Estimated by a model fitted to DFT

With ML-predicted r2SCAN+rVV10, we obtain for tetragonal PrSF(001) on top of orthorhombic Bi$_2$TeO$_6$(010) a work of separation W$_{sep}$ of 1.18 J/m2.
With ML-predicted r2SCAN+rVV10, we obtain for Pm-3m Cu3Au(100) on P-1 Nb2Se9(001) (remark: this method failed a lab check: work of separation) a work of separation W$_{sep}$ of 1.59 J/m2.
Calculations on I4/mmm NbGa3(101) on P-3m1 Mg3Sb2(0001) with ML-predicted r2SCAN+rVV10 (remark: this method failed a lab check: work of separation) yield a work of separation W$_{sep}$ of 1.52 J/m2.
With ML-predicted r2SCAN+rVV10, we obtain for cubic CoSi(100) on top of hexagonal ZrNi$_3$(10-10) a work of separation W$_{sep}$ of 4.08 J/m2.
With ML-predicted r2SCAN+rVV10, we obtain for I4/mmm TiAl3(101) on P21/c TaON(100) (remark: this method failed a lab check: work of separation) a work of separation W$_{sep}$ of 2.52 J/m2.
With ML-predicted r2SCAN+rVV10, we obtain for Pm-3n W(110) on Cmcm TiSi2(010) a work of separation W$_{sep}$ of 4.75 J/m2.
With ML-predicted r2SCAN+rVV10, we obtain for cubic CdS(110) on top of pyrochlore Ca$_2$Nb$_2$O$_7$(110) a work of separation W$_{sep}$ of 0.41 J/m2.
With ML-predicted r2SCAN+rVV10, we obtain for cubic NbRuSb(100) on top of rock-salt NaI(100) a work of separation W$_{sep}$ of 0.89 J/m2.